The following values are all machine-learning estimates of the named functional's results, rather than calculations or measurements. Some random noise has been added.

The ML-predicted HSE06 prediction for the pair binding strength (energy by which the neutral pair lies below its separate neutral constituents) of interstitial vanadium as a nearest neighbour of the Pd interstitial in SiGe is 1.3 eV.
Applied to substitutional Pt with the Ni interstitial as its nearest neighbour in Ge, ML-predicted HSE06 gives the neutral binding energy (referenced to the two isolated neutral defects, positive if pairing is favoured) as 1.3 eV.
Note that the ML-predicted HSE06 binding energy of the added interstitial for the defect in Ge (Fd-3m) made by adding an interstitial C atom to a vacant site bordered by two Zn in substitutional positions (remark: all defects neutral) is about 4.32 eV.
The ML-predicted HSE06 result for the pairwise binding energy of Bi at a site normally held by Si and Sb occupying one Si site side by side in SiGe, ordered as zinc blende (the real alloy is random) (remark: all defects neutral) is 0.2 eV.
This section concerns Si (Fd-3m) containing the Hf_Si substitutional defect and C on a host lattice site as nearest neighbours, whose pair dissociation energy (energy needed to split the neutral pair into isolated neutral defects) in ML-predicted HSE06 is about 1.6 eV.
For the nearest-neighbour configuration of one As atom in place of a host Si atom and Zr occupying one Si site in Si (Fd-3m), the pair binding energy (neutral charge states, negative if unbound) expected from ML-predicted HSE06 is 0.85 eV.
